P2Te5 (space group C2/m) by ML-DFT-HSE06 -> predicted direct band gap 0.68 eV
YbNbO4 (space group C2/c) by ML-DFT-HSE06 -> predicted direct band gap 4.58 eV
Ca3Zr3MoN8 (space group R-3m) by ML-DFT-HSE06 -> predicted direct band gap 1.22 eV
SrMg6Ga6Ti2O20 (space group P-1) by ML-r2SCAN+U -> predicted direct band gap 3.74 eV